# Output of a DFT surrogate for known or invented materials

ML-r2SCAN run on Cr in Im3̄m, dilute Au impurity finished: heat of solution from its element = 1.01 eV
ML-r²SCAN+rVV10 run on Bi₂Ga₂Ba in R3̄m finished: shear modulus = 23.9 GPa
ML-r2SCAN run on BiLaK₂S₄ in P2/m, (001) facet, from the bulk band edges finished: ionization energy = 2.82 eV
an ML model of the study of adsorption in HSE06+D4 (starting from r²SCAN's structures) run on P7Fe8GeS16 in Pm, (001) surface finished: adsorption energy of H by HSE06+D4 = -0.53 eV
ML-r²SCAN+U run on SrCo₂As₂O₈ in P1̄ finished: formation energy = -1.82 eV/atom
ML-r2SCAN run on Ag₂Ca₂SiO₅ in C2/m finished: predicted band gap = 1.44 eV
ML-HSE06 run on amorphous Si₀.₈₃La₀.₁₄Al₀.₀₃OxNy (N/(N+O) = 0.19) (remark: a learned potential made the glass) finished: predicted gap with tail states = 4.72 eV
ML-r²SCAN+rVV10 run on amorphous As₅₂Ge₁₃Se₃₅ (remark: a learned potential made the glass) finished: Young's modulus = 21.3 GPa
ML-HSE06 run on Sb8Se9 in R-3m finished: predicted band gap = 0.00 eV
ML-r²SCAN+rVV10 run on MnCs₂H₄F₂ in C2/m finished: mean electron effective mass = 1.68 m_e
ML-r2SCAN run on Zr6FeAl2 on AlGaAs2(110) finished: interface energy = -0.10 J/m²
ML-r²SCAN+U run on WVAlS₃O₃ in P1 finished: mean electron effective mass = 4.0 m_e
ML-r²SCAN+rVV10 run on Pb₂P₂Se₆ in R3̄, (112̄0) facet, from the bulk band edges finished: ionization energy = 5.67 eV
an ML model of a dielectric-dependent hybrid + SOC run on β-Al1.5Ga0.5O3/β-In0.25Ga1.75O3 on β-Ga2O3(010) (remark: this method failed a lab check) finished: hole barrier from the first layer into the second = -0.08 eV
ML-r2SCAN run on Pb₂In₂LaSb₂ in R3̄m finished: formation energy = -0.42 eV/atom
ML-r²SCAN+rVV10 with HSE06 band edges run on TiO₂(100) [P4₂/mnm]/Al₄C₃(0001) [R3̄m] interface finished: valence offset (film less substrate) = -2.58 eV